Estimates, from a fitted model

# ML-estimated enthalpy of formation [eV/atom]; ML-estimated bulk modulus B [GPa]; ML-estimated highest phonon frequency [cm⁻¹]; ML-estimated mean atomic volume [Å³/atom]
La$_{5}$O$_{9}$ is -3.53, 129, 550, 15.78
Zr$_{0.61}$Ti$_{0.39}$Zn$_{2}$ is -0.36, 106, 282, 16.22
Tl2S3 (space group C2/c) is -0.23, 24.2, 391, 25.8
Cr2SeO6 is -1.67, 185, 842, 10.08
KH$_{5}$N$_{2}$ (space group Pm) is -0.28, 15.3, 3549, 10.65
Tb2MnFeO6 is -2.93, 171, 648, 11.51
CsO$_{3}$ is -0.68, 15.9, 1188, 21.4
CeO6 is -1.46, 27.3, 1160, 15.42
GdLi is 0.00, 26.5, 221, 27.4
Na2Cu2Se3O12 is -1.08, 38.3, 954, 13.20